Estimated by a model fitted to DFT

According to ML-estimated r2SCAN meta-GGA, carbon-vacancy-assisted migration of carbon-site tin in 3C-CSi (1- charge state) has a migration barrier of 5.99 eV.
According to ML-r2SCAN meta-GGA, tin hopping between interstitial positions in zinc blende TeZn (neutral charge state) has a migration barrier of 0.66 eV.